These calculated values have been blurred a little, so none is exact

crystal, space group, system, functional, remark, result
ZnSe, -, "zirconium hopping between interstitial positions, doubly positive, unpaired electrons: 2", approximate r²SCAN, "The search reached its limit of time before it had tried every likely hop, so a lower path is likelier than usual; If the spin changes on the way, to 0 unpaired electrons, the barrier in r2SCAN could be as low as 0.74 eV; If the spin changes on the way, to 0 unpaired electrons, the barrier in HSE06 could be as low as 0.90 eV", energy barrier for three-dimensional migration 1.35 eV
β-Si3N4, -, complex formed by a boron-for-silicon substitution and a magnesium-for-silicon substitution, approximate HSE, the host may rearrange around B_Si–Mg_Si(+1), (0/+1) thermodynamic transition level above the valence band edge 0.28 eV
zircon-type ZrSiO4, -, "sodium hopping between interstitial positions, singly positive", approximate HSE, -, migration energy along [0 0 1] 0.33 eV
monoclinic HfZrO4, "Pc, No. 7", "complex formed by an aluminum-for-hafnium substitution and a tungsten-for-hafnium substitution, ordered alloy phase", approximate HSE, some electrons of Al_Hf–W_Hf(-4) may be the host's own; Al_Hf–W_Hf(-4) may not be converged; some electrons of W_Hf(-3) may be the host's own, "binding energy Eb (Al_Hf^-1 + W_Hf^-3 → (Al_Hf-W_Hf)^-4, positive means attraction) 0.25 eV"
AlN, P63mc, "Ca migration by the vacancy mechanism, wurtzite, on Al's site, paired with a vacancy of Al, charge -4", approximate r²SCAN, "The guest and the vacancy have formal charges of one sign, so they may repel, and be kept together only by the definition", migration barrier within the (0 0 1) plane 2.82 eV
anatase TiO2, I41/amd, Al on Ti's site next to interstitial H, approximate HSE, -, (0/+1) thermodynamic transition level above the valence band edge 0.47 eV
alpha-Al2O3, R-3c, Ga on Al's site next to Hf on Al's site, approximate HSE, some electrons of Ga_Al–Hf_Al(-3) may be the host's own, (-3/-1) thermodynamic transition level above the valence band edge 8.25 eV
LaAlO3, R-3c, "S migration by the vacancy mechanism, rhombohedral, on O's site, paired with a vacancy of O, charge +2", approximate HSE, -, energy barrier for three-dimensional migration 1.32 eV
GeO2, P3121, "Fe migration by the interstitial mechanism, α-quartz, charge +2, unpaired electrons: 4", approximate r²SCAN, -, migration energy along [0 0 1] 0.09 eV
GaP, -, complex formed by a nitrogen-for-phosphorus substitution and a silicon-for-gallium substitution, approximate HSE, -, (0/+1) thermodynamic transition level above the valence band edge 1.67 eV
o-HfO2, "Pca21, No. 29", complex formed by a silicon-for-hafnium substitution and a titanium-for-hafnium substitution, approximate HSE, -, "binding energy Eb (Si_Hf^0 + Ti_Hf^0 → (Si_Hf-Ti_Hf)^0, positive means attraction) 0.76 eV"
beta-Ga2O3, "C2/m, No. 12", complex formed by a titanium-for-gallium substitution and an oxygen monovacancy, approximate HSE, -, (+1/+3) thermodynamic transition level above the valence band edge 2.19 eV